Surrogate-model predictions

Formula & Space group & Case & Functional & Remark & Result \\
\hline
monoclinic HfO2 & - & magnesium–lutetium defect pair (Mg(Hf)–Lu(Hf)) & estimated HSE06 hybrid DFT & shallow levels aren't counted & (1-/3-) transition level above the valence band 1.68 eV \\
C-type Y2O3 & - & potassium–aluminum defect pair (K(i)–Al(Y)) & ML-predicted HSE06 hybrid DFT & - & Eb for neutral pair from neutral constituents (positive = bound) 0.97 eV \\
alpha-Al2O3 & - & chromium–hafnium defect pair (Cr(i)–Hf(Al)) & ML-estimated HSE06 hybrid DFT & - & Eb for (Hf(Al)–Cr(i))^{2+} formed from Hf(Al)^{1+} + Cr(i)^{1+} (positive = bound) -0.07 eV \\
anatase TiO2 & - & lithium–boron defect pair (Li(i)–B(Ti)) & ML-estimated HSE06 hybrid DFT & - & Eb for Fermi level at the host's own trapped hole's level (positive = bound) 0.48 eV \\
Nb & Im-3m & N migration by the interstitial mechanism, bcc & surrogate r2SCAN meta-GGA & - & migration barrier 1.29 eV \\
rutile SnO2 & P42/mnm, no. 136 & vacancy–germanium defect pair (V(Sn)–Ge(Sn)) & ML-predicted HSE06 hybrid DFT & - & Eb for EF = Ev + Eg/2 (positive = bound) 0.58 eV \\
C & Fd-3m & Ga on C's site next to interstitial vanadium (V, which isn't a vacancy) & surrogate HSE06 hybrid DFT & - & Eb for (Ga(C)–vanadium(i))^{0} formed from Ga(C)^{1-} + vanadium(i)^{1+} (positive = bound) 2.07 eV \\
α-quartz SiO2 & P3221, no. 154 & tin–iron defect pair (Sn(Si)–Fe(Si)) & surrogate HSE06 hybrid DFT & - & Eb for (Fe(Si)–Sn(Si))^{2-} formed from Fe(Si)^{1-} + Sn(Si)^{1-} (positive = bound) -0.75 eV \\